Machine-learning estimates, not calculations

Task: estimate the ML-estimated r2SCAN+rVV10 result for a film of P6_3/mmc Er(0001) on P4_2/mnm TaO2(110).
Answer: interfacial work of separation 3.28 J m-2

Task: estimate the ML-estimated r2SCAN+rVV10 result for a film of Pnnm NiSb2(010) on Cmcm TiSi2(021).
Answer: interfacial work of separation 1.57 J m-2

Task: estimate the ML-estimated r2SCAN+rVV10 result for a film of P4/mbm Nb3B2(100) on Fm-3m Mg2Ge(111) (remark: this method failed a lab check: work of separation).
Answer: interfacial work of separation 2.24 J m-2

Task: estimate the ML-estimated r2SCAN+rVV10 result for Ca(001) on YAlO3(001) (orthorhombic perovskite structure) (remark: this method failed a lab check: a work of adhesion's change between two substrates).
Answer: interfacial work of separation 1.18 J m-2

Q: What does ML-estimated r2SCAN+rVV10 give for Pb(001) on HfO2(111) (baddeleyite structure) (remark: this method failed a lab check: a work of adhesion's change between two substrates)?
A: The interfacial work of separation is 0.45 J m-2.

Q: What does ML-estimated r2SCAN+rVV10 give for a film of I4_1md NbAs(101) on Pm-3m SrZrO3(110) (remark: this method failed a lab check: work of separation)?
A: The interfacial work of separation is 2 J m-2.

Q: What does ML-estimated r2SCAN+rVV10 give for Ru(0001) on top of Mo-terminated Mo3Si(001) (remark: this method has passed no lab check, and failed one on pairs that react)?
A: The interfacial work of separation is 4.43 J m-2.

Task: estimate the ML-estimated r2SCAN+rVV10 result for a film of Cmcm CaAg(010) on F-43m TbNiSb(110) (remark: this method failed a lab check: work of separation).
Answer: interfacial work of separation 1.55 J m-2

Task: estimate the ML-estimated r2SCAN+rVV10 result for a film of I4_1md TaP(001) on P4/nmm AcOBr(001) (remark: this method failed a lab check: work of separation).
Answer: interfacial work of separation 0.79 J m-2

Task: estimate the ML-estimated r2SCAN+rVV10 result for I4/mmm WSi2(101) on I4/mmm SrGa4(101).
Answer: interfacial work of separation 2.25 J m-2

Task: estimate the ML-estimated r2SCAN+rVV10 result for a film of P6_3/mmc Tc(10-10) on Fm-3m Ag(100).
Answer: interfacial work of separation 2.88 J m-2

Q: What does ML-estimated r2SCAN+rVV10 give for P63/mmc MoSe2(0001) on Fm-3m LiF(100)?
A: The interfacial work of separation is 0.3 J m-2.

Q: What does ML-estimated r2SCAN+rVV10 give for a film of Pm-3m TaIr3(111) on P6_3/mmc Ta3AlC2(0001)?
A: The interfacial work of separation is 5.9 J m-2.

Q: What does ML-estimated r2SCAN+rVV10 give for a film of Pmmn RuB2(110) on P-3m1 PdTe2(0001)?
A: The interfacial work of separation is 1.45 J m-2.

Task: estimate the ML-estimated r2SCAN+rVV10 result for Im-3m Ta(100) on P63/mmc Nb4AlC3(0001).
Answer: interfacial work of separation 4.21 J m-2

Q: What does ML-estimated r2SCAN+rVV10 give for Ga(010) on YAlO3(001) (orthorhombic perovskite structure) (remark: this method failed a lab check: a work of adhesion's change between two substrates)?
A: The interfacial work of separation is 1.03 J m-2.

Q: What does ML-estimated r2SCAN+rVV10 give for a film of Fm-3m SrO(100) on P4_2/mcm AgTaF6(001)?
A: The interfacial work of separation is 0.97 J m-2.

Q: What does ML-estimated r2SCAN+rVV10 give for Hf(0001) on top of C54-type TiSi2(111) (remark: this method has passed no lab check, and failed one on pairs that react)?
A: The interfacial work of separation is 3.56 J m-2.

Q: What does ML-estimated r2SCAN+rVV10 give for a film of Pm-3m Pd3Sn(110) on Fd-3m ZrW2(110)?
A: The interfacial work of separation is 5.18 J m-2.

Task: estimate the ML-estimated r2SCAN+rVV10 result for a film of P4/mmm TaRu(101) on Fm-3m SrTe(100) (remark: this method failed a lab check: work of separation).
Answer: interfacial work of separation 1.38 J m-2

Q: What does ML-estimated r2SCAN+rVV10 give for a film of Pnma Pt2Ge3(100) on Pm-3n Mo3Ge(111)?
A: The interfacial work of separation is 4.12 J m-2.

Task: estimate the ML-estimated r2SCAN+rVV10 result for a film of Pnma Nb2C(201) on P6_3/mmc Pm(0001).
Answer: interfacial work of separation 3.18 J m-2

Task: estimate the ML-estimated r2SCAN+rVV10 result for a film of Cmcm YGe(001) on I4/mcm CoSn2(110).
Answer: interfacial work of separation 1.89 J m-2

Q: What does ML-estimated r2SCAN+rVV10 give for a film of Pm-3m Ni3Ge(100) on Pnma Co2Si(001)?
A: The interfacial work of separation is 4.5 J m-2.